{"compound": "amorphous Al55Zr23La22 oxide", "method": "ML-r2SCAN+rVV10", "remark": "a learned potential made the glass", "formation energy per atom [eV/atom]": -3.47}
{"compound": "LaSe₂ (2L)", "method": "ML-r2SCAN+rVV10", "remark": "this method failed a lab check", "work of separation [J m⁻²]": 0.359}
{"compound": "LaNb2O6Br", "space_group": "P1", "method": "ML-r2SCAN", "hole effective mass mh* [m0]": 2.87}
{"compound": "crystalline V₃Re/amorphous HfO₂ gate stack, with 7 interfacial O atoms per nm²", "method": "ML-r2SCAN", "remark": "a learned potential made the glass", "unrelaxed W_sep [J m⁻²]": 3.45}
{"compound": "Fe₆C₅", "space_group": "P3₁12, #151", "method": "ML-PBEsol", "ρ(300 K) [micro-ohm cm]": 100}
{"compound": "Pb (001) on a MnP-structured PtSi (111) substrate", "method": "ML-r2SCAN+rVV10", "remark": "this method failed a lab check", "work of separation [J m⁻²]": 1.40}
{"compound": "K (110) on a bixbyite-structured Y₂O₃ (110) substrate", "method": "ML-r2SCAN+rVV10", "remark": "this method failed a lab check", "work of separation [J m⁻²]": 0.48}
{"compound": "Ti3Pd5 on AlGaN2(000-1)", "method": "ML-r2SCAN with HSE06 band edges", "remark": "this method failed a lab check", "Ec − EF at the interface [eV]": 1.80}
{"compound": "Tl2Ag5O6", "space_group": "P-31m", "method": "ML-r2SCAN", "bulk modulus [GPa]": 109}
{"compound": "AuSbS₃", "space_group": "C2/m, #12", "system": "at T = 300 K", "method": "ML-r2SCAN", "lattice contribution to thermal conductivity in the isotopically pure limit [W/mK]": 5.2}
{"compound": "SrCaMgAs₂(010)", "space_group": "P1̄, #2", "method": "ML-r2SCAN+rVV10", "surface formation energy [J m⁻²]": 0.88}
{"compound": "TiPt₉Zn₂", "space_group": "P4/mmm, #123", "method": "ML-r2SCAN", "bare plasma frequency ωpl [eV]": 4.52}
{"compound": "RbAuUTeSe2", "space_group": "Cmcm", "method": "ML-HSE06", "predicted bandgap [eV]": 1.61}
{"compound": "HfZn₄Ge₆N₁₂(110)", "space_group": "Pmn2₁, #31", "system": "from the bulk band edges", "method": "ML-HSE06", "VBM depth below vacuum [eV]": 6.62}
{"compound": "cubic RuAl (100) grown on tetragonal CuGaSe₂ (101)", "method": "ML-r2SCAN+rVV10", "remark": "this method failed a lab check", "work of separation [J m⁻²]": 2.98}
{"compound": "TaNb₂Re₃", "space_group": "Pm, #6", "method": "ML-r2SCAN", "ρ(300 K) [micro-ohm cm]": 9.9}